Learned estimates of DFT results for real and hypothetical materials (not calculations)

[ML-HSE06 + SOC] Ga₀.₆₂₅Al₀.₃₇₅As/Ge heterojunction grown on GaAs(001) (remark: this method failed a lab check): hole barrier from the first layer into the second = -0.8 eV
[ML-HSE06 + SOC] AlAs/GaP₀.₂₅As₀.₇₅ heterojunction grown on Al₀.₉₃₇₅Ga₀.₀₆₂₅As(001) (remark: this method failed a lab check): hole barrier from the first layer into the second = -0.5 eV
[ML-HSE06 + SOC] In0.75Al0.25As0.375Sb0.625/GaSb on AlAs(001) (remark: this method failed a lab check): hole barrier from the first layer into the second = -0.2 eV
[ML-HSE06 + SOC] Ge/Zn₀.₈₇₅Cd₀.₁₂₅Se₀.₉₃₇₅Te₀.₀₆₂₅ heterojunction grown on Ge(110) (remark: this method failed a lab check): hole barrier from the first layer into the second = 1.3 eV
[ML-HSE06 + SOC] GaN/In0.875Ga0.125As on Al0.1875Ga0.8125N(10−10) (remark: this method failed a lab check): hole barrier from the first layer into the second = -1.2 eV
[ML-HSE06 + SOC] Ga₀.₅In₀.₅P/Ga₀.₉₃₇₅In₀.₀₆₂₅As heterojunction grown on GaP(001) (remark: this method failed a lab check): hole barrier from the first layer into the second = -0.5 eV
[ML-HSE06 + SOC] InAs/Al₀.₅Ga₀.₅As₀.₇₅Sb₀.₂₅ heterojunction grown on InP(001) (remark: this method failed a lab check): hole barrier from the first layer into the second = 0.1 eV
[ML-HSE06 + SOC] InAs/In₀.₃₇₅Al₀.₆₂₅As₀.₂₅Sb₀.₇₅ heterojunction grown on AlSb(001) (remark: this method failed a lab check): hole barrier from the first layer into the second = -0.2 eV
[ML-HSE06 + SOC] Zn0.25Cd0.75Se/Al0.5Ga0.5As on In0.875Al0.125As(001) (remark: this method failed a lab check): hole barrier from the first layer into the second = -0.8 eV
[ML-HSE06 + SOC] Ga₀.₀₆₂₅In₀.₉₃₇₅As/In₀.₆₈₇₅Al₀.₁₂₅Ga₀.₁₈₇₅As₀.₁₈₇₅P₀.₈₁₂₅ heterojunction grown on InP(001) (remark: this method failed a lab check): hole barrier from the first layer into the second = 0.5 eV
[ML-HSE06 + SOC] In₀.₇₅Al₀.₂₅As₀.₉₃₇₅P₀.₀₆₂₅/Ga₀.₇₅Al₀.₂₅Sb heterojunction grown on InP(110) (remark: this method failed a lab check): hole barrier from the first layer into the second = -0.9 eV
[ML-HSE06 + SOC] Ge₀.₆₈₇₅Si₀.₃₁₂₅/Bi₀.₁₂₅Si₀.₈₇₅ heterojunction grown on Si₀.₂₅Ge₀.₇₅(110) (remark: this method failed a lab check): hole barrier from the first layer into the second = 0.2 eV
[ML-HSE06 + SOC] Al₀.₅In₀.₅As/AlSb₀.₃₁₂₅As₀.₆₈₇₅ heterojunction grown on In₀.₃₇₅Ga₀.₆₂₅As(001) (remark: this method failed a lab check): hole barrier from the first layer into the second = -0.1 eV
[ML-HSE06 + SOC] MgSe/In₀.₄₃₇₅Al₀.₅₆₂₅As₀.₇₅Sb₀.₂₅ heterojunction grown on CdSe₀.₇₅Te₀.₂₅(001) (remark: this method failed a lab check): hole barrier from the first layer into the second = -1.8 eV
[ML-HSE06 + SOC] In₀.₁₂₅Al₀.₈₇₅P₀.₂₅Sb₀.₇₅/Ga₀.₅Al₀.₅Sb heterojunction grown on InAs(110) (remark: this method failed a lab check): hole barrier from the first layer into the second = -0.3 eV
[ML-HSE06 + SOC] Al₀.₁₂₅Ga₀.₈₇₅As₀.₅₆₂₅Sb₀.₄₃₇₅/GaP₀.₁₈₇₅As₀.₈₁₂₅ heterojunction grown on Cd₀.₇₅Mg₀.₂₅Se(110) (remark: this method failed a lab check): hole barrier from the first layer into the second = 0.2 eV
[ML-HSE06 + SOC] Sn₀.₁₂₅Ge₀.₈₇₅/Al₀.₁₂₅Ga₀.₈₇₅As₀.₉₃₇₅P₀.₀₆₂₅ heterojunction grown on InP(001) (remark: this method failed a lab check): hole barrier from the first layer into the second = 0.6 eV
[ML-HSE06 + SOC] MgS0.0625Te0.9375/Cd0.875Mg0.125Se0.25Te0.75 on CdTe(001) (remark: this method failed a lab check): hole barrier from the first layer into the second = -0.5 eV
[ML-HSE06 + SOC] GaP₀.₂₅As₀.₇₅/AlSb₀.₁₂₅As₀.₈₇₅ heterojunction grown on GaAs(001) (remark: this method failed a lab check): hole barrier from the first layer into the second = 0.2 eV
[ML-HSE06 + SOC] Zn₀.₇₅Cd₀.₂₅O/Ga₀.₈₇₅In₀.₁₂₅N heterojunction grown on Mg₀.₃₁₂₅Zn₀.₆₈₇₅O(0001) (remark: this method failed a lab check): hole barrier from the first layer into the second = 0.1 eV
[ML-HSE06 + SOC] Ga₀.₈₇₅Al₀.₁₂₅As/GaAs₀.₁₈₇₅P₀.₅₆₂₅Sb₀.₂₅ heterojunction grown on AlAs₀.₇₅P₀.₂₅(001) (remark: this method failed a lab check): hole barrier from the first layer into the second = -0.2 eV
[ML-HSE06 + SOC] Al₀.₀₆₂₅Ga₀.₉₃₇₅As₀.₈₁₂₅Sb₀.₁₈₇₅/Al₀.₇₅Ga₀.₂₅As₀.₈₇₅Sb₀.₁₂₅ heterojunction grown on GaAs(001) (remark: this method failed a lab check): hole barrier from the first layer into the second = 0.4 eV
[ML-HSE06 + SOC] Ge₀.₅Si₀.₅/Ge₀.₄₃₇₅Si₀.₅₆₂₅ heterojunction grown on GaAs(110) (remark: this method failed a lab check): hole barrier from the first layer into the second = 0.0 eV
[ML-HSE06 + SOC] In₀.₁₈₇₅Al₀.₀₆₂₅Ga₀.₇₅As/GaSb₀.₅As₀.₅ heterojunction grown on InP(001) (remark: this method failed a lab check): hole barrier from the first layer into the second = -0.3 eV